compound	symmetry	case	theory	remark	transition level above valence band (0/-1) [eV]
tetragonal potassium hexachlorotellurate(IV) (K$_2$TeCl$_6$)	P4/mnc	point defect V$_{\mathrm{Cl}}$	ML-r2SCAN+rVV10 with HSE06 band edges	further charges may be stable	2.34
Ba3CaW9O19	P-1	Li on Ca's site	ML-DFT-HSE06	further charges may be stable	0.46